Surrogate-model predictions

tetragonal MoB(001)/orthorhombic Nb2B3(111) stack by ML-r2SCAN+rVV10 => work of separation 4.1 J/m²
cubic CoGa(110)/body-centered cubic W(111) stack by ML-r2SCAN+rVV10 => work of separation 4.1 J/m²
hexagonal Cd(0001)/cubic Li2Te(111) stack by ML-r2SCAN+rVV10 (remark: this method failed a lab check: work of separation) => work of separation 0.4 J/m²
cubic K2Pt(111)/α-CaF2(111) stack by ML-r2SCAN+rVV10 => work of separation 0.3 J/m²
tetragonal ZrH2(101)/tetragonal Ba2Nb5O9(001) stack by ML-r2SCAN+rVV10 => work of separation 1.7 J/m²
L12 ScRh3(100)/trigonal Ti2O(0001) stack by ML-r2SCAN+rVV10 => work of separation 6.4 J/m²
hexagonal Ti(10-11)/tetragonal Ir3Si(110) stack by ML-r2SCAN+rVV10 => work of separation 7.1 J/m²
orthorhombic AuSn4(010)/NaCl-type NaI(110) stack by ML-r2SCAN+rVV10 (remark: this method failed a lab check: work of separation) => work of separation 0.3 J/m²